Bi₃Os is associated with an ML-estimated Young's modulus of 99 GPa.
Ti₀.₉Zr₀.₁C is associated with an ML-estimated Poisson coefficient of 0.19.
Co₃HN₂ is associated with an ML-estimated Debye temperature θ_D of 513 K.
O₉P₂S₂ is associated with an ML-estimated formation energy of -1.94 eV/atom.
SrCo₂P₂H₄O₁₀ is associated with an ML-estimated isotropic shear modulus of 39.3 GPa.
Ge₄Te₃Se₀.₂S₀.₈ is associated with an ML-estimated band gap of 0.57 eV.
CsReS₄ is associated with an ML-estimated bulk modulus of 9.6 GPa.
CsMn3CrBr6 is associated with an ML-estimated ε_0 of 10.